Estimates, from a fitted model

# ML-estimated thermal conductivity [W/(m K)]; ML-estimated formation energy [eV/atom]; ML-estimated melting point [kelvin]; ML-estimated hardness [GPa]; ML-estimated average atomic volume [Å^3]
Bi1 K1 Zn1 is 2.11 -0.36 910 1.16 32.1
ZnS0.06Te0.94 (F-43m) is 6.1 -0.62 1500 1.29 27.6
Al0.3Ga0.7P is 29.7 -0.60 1700 8.3 20.3
Mn1 Se3 Te1 is 1.20 -0.36 860 1.53 25.3
Cr1 Cu1 Te2 is 1.37 -0.31 1200 2.27 23.1
Cs2 F8 Lu1 Y1 is 1.60 -3.97 1300 1.91 18.51
K1 O8 Sc1 W2 is 2.86 -2.63 1500 4.62 15.44
Li1 Nd1 O8 S2 is 2.10 -2.35 1100 3.42 12.41
As2BaHg2 is 1.30 -0.53 1000 1.49 26.9
Ba1 Br4 Zn1 is 0.62 -1.88 860 0.60 33.0
Be3 Se3 Tl1 is 2.55 -0.72 1300 2.33 19.80
Ca5Al2Si6 is 7.9 -0.47 1400 5.3 22.5
Pb0.92Ge0.08F2 is 0.78 -2.36 950 1.44 16.42
Yb3Fe5O12 is 5.2 -2.49 1900 10.5 11.75
As1 In1 Se3 is 0.86 -0.36 820 1.13 25.1
Sn0.4Mg0.6Ir3.23 (P63/mcm) is 14.7 -0.22 2000 7.7 14.92
Nd1 Te6 Tl9 (I4/m) is 0.446 -0.48 980 1.14 32.4
Mg2Sn0.6Si0.4 is 4.04 -0.26 1200 3.92 23.9
La1 Rh1 Zr1 is 4.70 -0.63 1400 3.40 23.6
Br2 Ge1 S3 Zn2 is 1.51 -0.87 970 1.90 24.9
Bi1 K1 Te2 (I4/mcm) is 0.74 -0.60 1000 0.76 36.1
Ba0.96V0.04Mo6S8 is 2.04 -0.97 1600 4.51 19.52
Cr1 F1 O1 is 8.3 -2.65 1800 10.5 10.75
K2Cu0.05Ag0.95As is 1.03 -0.42 880 1.01 29.8
Ba1 Bi1 F1 Pb1 Se3 is 0.59 -1.40 1100 1.01 27.5
Si1 Sn3 Sr8 (Fm-3m) is 0.69 -0.60 1500 1.54 36.9
Fe1 Nd1 Se3 is 1.15 -1.29 1400 2.52 22.1
CaH4SeO6 is 1.37 -1.48 710 1.59 10.94
Cu3Sn0.8Sb0.2 is 57 -0.05 1100 5.4 14.21
AsTl0.94Ge1.06 is 1.82 -0.01 690 2.40 25.8
Cd4 Dy1 Nd3 O10 is 1.46 -2.66 1800 6.5 14.55
Bi2 Cd6 Ge3 O7 is 2.47 -1.05 1100 3.30 17.88